However they are worded, all statements below give machine-learned estimates of the named method's results, not calculations or measurements. Some random noise has been added.

Here the binding energy (energy released when two neutral defects form a neutral pair) for SiGe in which a vacancy left by a missing Ge atom has captured an interstitial Cr atom is given by ML-HSE06 as 2.7 eV.
For F at an interstitial site as a nearest neighbour of an extra Al atom between lattice sites in α-Al2O3, the ML-HSE06 binding energy (cost of moving the two defects far apart, all species neutral) is 7.1 eV.
The interfacial work of separation for a film of Zn(0001) on AlF3(11-20) (rhombohedral trifluoride structure) with 3.6e14 atoms/cm² of Al at the interface (remark: this method failed a lab check: a work of adhesion's change between two substrates), according to ML-r2SCAN+rVV10, is 0.1 J/m2.
What does ML-r2SCAN give for the segregation energy (negative when the best interface site is more stable than a site inside the semiconductor) of an interstitial F atom at the interface of amorphous Ta0.7La0.3O2.2 on Si(001) (remark: an idealized interface; a learned potential made the glass)? -2.0 eV.
Next is the Rh(111)/cubic perovskite-type KTaO3(110) stack with Cl at a coverage of 0.55 ML between the layers (remark: this method failed a lab check: a work of adhesion's change between two substrates), where ML-r2SCAN+rVV10 puts the film-substrate work of separation (including relaxation, with the impurity remaining on the surface where it is more stable) at 0.51 J/m².
We consider Ir(111) on O-ended PtCoO2(0001) (delafossite structure) with C at 10.4 atoms per nm² between them (remark: not checked against measurements), for which the ML-r2SCAN work of separation (relaxed separated slabs minus the joined interface, per unit area, with the impurity on its preferred side) is 0.89 J/m2.
